These calculated values have been blurred a little, so none is exact

| Crystal | System | Theory | Pairing energy for (Y<sub>Hf</sub>-H<sub>i</sub>)<sup>×</sup> from Y<sub>Hf</sub>′ + H<sub>i</sub><sup>•</sup> (energy cost of separating the pair) [eV] |
|---|---|---|---|
| monoclinic HfO<sub>2</sub> | Y<sub>Hf</sub>–H<sub>i</sub> | approximate HSE | 0.61 |